# Machine-learning estimates

We ran ML-r2SCAN meta-GGA on amorphous As92Sc8 oxide (remark: a learned potential made the glass) and found that its predicted band gap including tail states is 3.3 eV.